A fitted model's guesses for real and hypothetical materials

Crystal, Theory, Remark, Valence offset (film less substrate) [eV]
strontium fluoride (110) (Fm-3m)/boron oxide (01-11) (P3121) interface, ML-r²SCAN+rVV10 with HSE06 band edges, -, -0.49
barium sulfide (100) (Fm-3m)/cobalt aluminate (100) (Fd-3m) interface, ML-r²SCAN+rVV10 with HSE06 band edges, -, 0.75
gadolinium stannate (110) (Fd-3m)/Rb2PtS2(011) (Immm) interface, ML-r²SCAN+rVV10 with HSE06 band edges, 4f levels left out, -2.49
barium orthovanadate (01-12) (R-3m)/tantalum oxynitride (100) (P21/c) interface, ML-r²SCAN+rVV10 with HSE06 band edges, -, -0.92